Source of all values: a machine-learned model estimating the named method's output, not calculations or measurements. Some random noise has been added.

For the Bi_Ge substitutional defect at the plane of contact between Nb5Si3 and Ge(111) (remark: an idealized interface), estimated r2SCAN gives the dopant segregation energy (positive if the dopant prefers the semiconductor interior to every interface site) as -1.1 eV.
According to estimated r2SCAN, the segregation energy (dopant energy at the best interface site minus that inside the semiconductor) for a single As atom replacing Ge at the junction of Pd2Si (Fe2P type) and Ge(111) (remark: an idealized interface) equals -1.1 eV.
The estimated r2SCAN number for the interfacial segregation energy of the Zn-on-Ge substitution sitting between the LaGe (relaxed from COD 7222537) film and the Ge(001) surface (remark: an idealized interface) is -1.2 eV.
For the interface segregation energy (referenced to the dopant inside the semiconductor, negative if the best interface site attracts it) of one F atom in an interstitial position located at the SiGe(110)/Na boundary (remark: an idealized interface), estimated r2SCAN yields -2.93 eV.
For a system consisting of the Al_Si substitutional defect at the interface between ScP and Si(001) (remark: an idealized interface), the estimated r2SCAN interfacial dopant segregation energy is about -1.85 eV.
Method: estimated r2SCAN; property: segregation energy (best interface site versus semiconductor bulk, negative values favour pile-up); structure: a single Mo interstitial at the interface between W and Si(001) (remark: an idealized interface); value: about -2.1 eV.
Using estimated r2SCAN, we find that the segregation energy (energy change on moving the dopant from inside the semiconductor to its most stable interface site) for the WSi2/Si(001) heterointerface hosting Mo at an interstitial site (remark: an idealized interface) is -2.74 eV.
[estimated r2SCAN] The segregation energy (minimum dopant energy over interface sites minus its energy within the semiconductor) for substitutional P at the interface between Ni2Ge and Ge(001) (remark: an idealized interface) is -1.2 eV.
For the interfacial dopant segregation energy of Zn occupying one Si site located at the Si(111)/LaB6 (relaxed from COD 2104747) boundary (remark: an idealized interface), estimated r2SCAN yields about -1.29 eV.
